Surrogate-model predictions

The germanium–yttrium complex (GeGa–YGa) in wurtzite GaN [P63mc, No. 186] was studied in ML-estimated HSE06, where its pair binding energy for Ge_Ga^• + Y_Ga^× → (Ge_Ga-Y_Ga)^• (positive means attraction) equals 0.06 eV.

A vacancy of Si next to interstitial F in alpha-quartz SiO2 [P3221] was studied in ML-HSE06, where its pair binding energy for Va_Si^× + F_i^× → (Va_Si-F_i)^× (positive means attraction) equals 2.23 eV.

The lanthanum–manganese complex (LaAl–MnAl) in sapphire (Al2O3) was studied in estimated HSE06, where its pair binding energy for Fermi energy at the valence band edge (positive means attraction) equals -0.53 eV.

Within estimated HSE06, the carbon–titanium complex (CSe–TiW) in 2H-WSe2 is found to have a pair binding energy for C_Se′ + Ti_W′ → (C_Se-Ti_W)′′ (positive means attraction) of -0.13 eV.

Within ML-predicted HSE06, the carbon–calcium complex (CSi–CaSi) in zinc blende Si0.5Ge0.5 (alloy with ordered site occupancy) is found to have a pair binding energy for neutral defects (positive means attraction) of 0.6 eV.

The tin–iron complex (Sn_Hf–Fe_i) in baddeleyite-type HfO2 was studied in ML-predicted HSE06, where its pair binding energy for Sn_Hf^× + Fe_i^• → (Sn_Hf-Fe_i)^• (positive means attraction) equals 0.17 eV.

The magnesium–sodium complex (MgZn–NaIn) in InGaZnO4 [P2/m, No. 10] (alloy with ordered site occupancy) was studied in ML-predicted HSE06, where its pair binding energy for Mg_Zn^× + Na_In^× → (Mg_Zn-Na_In)^× (positive means attraction) equals 0.04 eV.

Within surrogate HSE06, Li on Ga's site next to Mg on Ga's site in CuAu-I ordered InGaAs2 [P-4m2] (an ordered alloy) is found to have a pair binding energy for Li_Ga′ + Mg_Ga′ → (Li_Ga-Mg_Ga)′′ (positive means attraction) of -0.17 eV.